According to ML-DFT (r2SCAN), Mg4P6N12Te (P1) has a static dielectric constant ε0 of 8.0.

According to ML-r2SCAN+U and HSE06, SrCo2(PO4)2 (P-3) has a static dielectric constant ε0 of 7.2.

According to ML-DFT (r2SCAN), Mn2Si3Ge3Pb7O21 (I-4) has a static dielectric constant ε0 of 22.7.

At the ML-DFT (r2SCAN) level, ScSbO4 (C2/c) shows a static dielectric constant ε0 of 18.5.

At the ML-DFT (r2SCAN) level, Sr2Ca2ZrSiO8 (P-3m1) shows a static dielectric constant ε0 of 25.0.

According to ML-DFT (r2SCAN), La3SiCl4F (Pnma) has a static dielectric constant ε0 of 15.9.

At the ML-r2SCAN and r2SCAN+rVV10 level, Li2SnSe2S (Cmc2_1) shows a static dielectric constant ε0 of 7.8.

According to ML-r2SCAN and r2SCAN+rVV10, K3RbDy4Te8 (R-3m) has a static dielectric constant ε0 of 12.2.

According to ML-r2SCANh, Zn2I3N3 (C2) has a static dielectric constant ε0 of 5.98.

At the ML-HSEsol level, Tl2BaTiTe4 (I-42m) shows a static dielectric constant ε0 of 22.3.

According to ML-r2SCANh, BaCN2 (Pnnm) has a static dielectric constant ε0 of 8.9.

According to ML-r2SCANh, Sr2PuHfO6 (C2/m) has a static dielectric constant ε0 of 23.0.

According to ML-r2SCAN+rVV10, MgZn3S4 (R3c) has a static dielectric constant ε0 of 7.9.

At the ML-DFT (r2SCAN) level, Sr3Ca2La3Se3N3O4 (Pca2_1) shows a static dielectric constant ε0 of 17.6.

According to ML-DFT (r2SCAN), Sr5ZrTi4O15 (Cmm2) has a static dielectric constant ε0 of 125.

At the ML-r2SCAN+U and HSE06 level, TlCe(SO4)2 (R-3m) shows a static dielectric constant ε0 of 12.6.